Neural-network predictions for possibly hypothetical materials (not calculations).

In0.0625Al0.9375As0.6875Sb0.3125/Zn0.3125Cd0.6875Se0.9375Te0.0625 on InAs(110) by ML-HSE06 with spin–orbit coupling (remark: this method failed a lab check) → barrier height for holes going from In0.0625Al0.9375As0.6875Sb0.3125 to Zn0.3125Cd0.6875Se0.9375Te0.0625 0.83 eV
InP/Al0.125Ga0.875As0.75Sb0.25 heterostructure, pseudomorphic on GaAs(110) by ML-HSE06 with spin–orbit coupling (remark: this method failed a lab check) → barrier height for holes going from InP to Al0.125Ga0.875As0.75Sb0.25 -0.56 eV
ZnxCd1−xSe (x = 0.6875)/MgS1−xSex (x = 0.0625) heterostructure, pseudomorphic on Zn0.75Cd0.25Se(001) by ML-HSE06 with spin–orbit coupling (remark: this method failed a lab check) → barrier height for holes going from Zn0.6875Cd0.3125Se to MgS0.9375Se0.0625 1.42 eV
InxGa1−xP (x = 0.5)/In0.25Al0.75As0.25P0.75 heterostructure, pseudomorphic on Ge(001) by ML-HSE06 with spin–orbit coupling (remark: this method failed a lab check) → barrier height for holes going from In0.5Ga0.5P to In0.25Al0.75As0.25P0.75 0.22 eV
Si1−xGex (x = 0.25)/GaAs heterostructure, pseudomorphic on Si0.40625Ge0.59375(001) by ML-HSE06 with spin–orbit coupling (remark: this method failed a lab check) → barrier height for holes going from Si0.75Ge0.25 to GaAs -0.08 eV
In0.375Ga0.625As0.8125P0.1875/In0.125Ga0.875Sb on InP(001) by ML-HSE06 with spin–orbit coupling (remark: this method failed a lab check) → barrier height for holes going from In0.375Ga0.625As0.8125P0.1875 to In0.125Ga0.875Sb -0.87 eV
ZnxCd1−xSe (x = 0.1875)/InP heterostructure, pseudomorphic on InP(001) by ML-HSE06 with spin–orbit coupling (remark: this method failed a lab check) → barrier height for holes going from Zn0.1875Cd0.8125Se to InP -0.28 eV
InxGa1−xAs (x = 0.375)/InP heterostructure, pseudomorphic on GaAs(110) by ML-HSE06 with spin–orbit coupling (remark: this method failed a lab check) → barrier height for holes going from In0.375Ga0.625As to InP 0.41 eV
InxGa1−xAs (x = 0.3125)/In0.25Al0.75As0.3125P0.6875 heterostructure, pseudomorphic on GaAs(001) by ML-HSE06 with spin–orbit coupling (remark: this method failed a lab check) → barrier height for holes going from In0.3125Ga0.6875As to In0.25Al0.75As0.3125P0.6875 0.82 eV
Zn0.75Mg0.25Se0.25Te0.75/Zn0.25Cd0.75S0.4375Te0.5625 on ZnTe(110) by ML-HSE06 with spin–orbit coupling (remark: this method failed a lab check) → barrier height for holes going from Zn0.75Mg0.25Se0.25Te0.75 to Zn0.25Cd0.75S0.4375Te0.5625 0.07 eV
ZnS1−xTex (x = 0.6875)/GaAs1−xSbx (x = 0.3125) heterostructure, pseudomorphic on InP(001) by ML-HSE06 with spin–orbit coupling (remark: this method failed a lab check) → barrier height for holes going from ZnS0.3125Te0.6875 to GaAs0.6875Sb0.3125 -0.59 eV
AlAs1−xSbx (x = 0.4375)/GaAs1−xSbx (x = 0.4375) heterostructure, pseudomorphic on GaSb(001) by ML-HSE06 with spin–orbit coupling (remark: this method failed a lab check) → barrier height for holes going from AlAs0.5625Sb0.4375 to GaAs0.5625Sb0.4375 -0.48 eV